Surrogate-model predictions

* Pm-3m BaNbO3(110) on P63/mmc InSe(0001): ML-r²SCAN+rVV10 (remark: this method failed a lab check: work of separation) work of separation W_sep 0.44 J m-2